A fitted model's guesses for materials that may not exist (not first-principles results).

| Formula | Space group | Theory | Elastic constant (C66) [GPa] |
|---|---|---|---|
| InCu2Sc2 | No. 127 | ML-r2SCAN | 53.8 |